Estimated by a model fitted to DFT

Crystal; Space group; System; Method; Remark; Result
rutile GeO2; P42/mnm; C on O's site next to interstitial Mn; ML-HSE; shallow levels aren't counted; transition level (+7/+8) above E_v 0.08 eV
4H-SiC; P63mc; Bi on C's site next to vanadium (V, which isn't a vacancy) on Si's site; ML-predicted HSE; shallow levels aren't counted; double donor level (+1/+2) below E_c 2.34 eV
diamond cubic Si; Fd-3m; interstitial Co next to interstitial Mn; ML-predicted HSE; -; pairing energy ((Co(i)–Mn(i))^{+1} formed from Co(i)^{+1} + Mn(i)^{0}, positive means attraction) 0.47 eV
2H-WSe2; -; substitutional germanium on the tungsten site paired with substitutional germanium on the tungsten site; estimated HSE; shallow levels aren't counted; acceptor level (−1/0) below E_c 1.18 eV
theta-Al2O3; -; chlorine interstitial defect paired with substitutional sodium on the aluminum site; ML-HSE; shallow levels aren't counted; double donor level (+1/+2) above E_v 0.16 eV
hexagonal La2O3; #164; substitutional nitrogen on the oxygen site paired with substitutional manganese on the lanthanum site; ML-HSE; shallow levels aren't counted; transition level (+3/+4) above E_v 1.65 eV
monoclinic ZrO2; #14; chlorine interstitial defect paired with substitutional hafnium on the zirconium site; estimated HSE; shallow levels aren't counted; acceptor level (−1/0) above E_v 3.55 eV
C-type Y2O3; -; missing oxygen atom paired with substitutional magnesium on the yttrium site; estimated HSE; shallow levels aren't counted; acceptor level (−1/0) above E_v 4.72 eV
beta-Si3N4; P63/m; Ge on Si's site next to Sn on Si's site; ML-HSE; -; pairing energy (E_F at the CBM, positive means attraction) -2 eV
wurtzite AlN; #186; lithium interstitial defect paired with substitutional yttrium on the aluminum site; ML-HSE; -; pairing energy ((Y(Al)–Li(i))^{+1} formed from Y(Al)^{0} + Li(i)^{+1}, positive means attraction) 0.22 eV
monoclinic HfO2; P21/c; Fe on Hf's site next to a vacancy of Hf; ML-HSE; shallow levels aren't counted; transition level (−4/−3) above E_v 2.4 eV
zinc-blende GaAs; -; beryllium interstitial defect paired with substitutional molybdenum on the gallium site; ML-HSE; shallow levels aren't counted; donor level (0/+1) above E_v 1.26 eV